Estimated by a model fitted to DFT

According to ML-HSE06, Ga on O's site next to Ti on Al's site in α-Al2O3 (R-3c) has a complex binding energy for neutral defects (positive = bound) of 1.87 eV. According to ML-predicted r²SCAN, Au_i diffusion in monoclinic hafnium oxide (q=+1) has a migration barrier of 2.43 eV.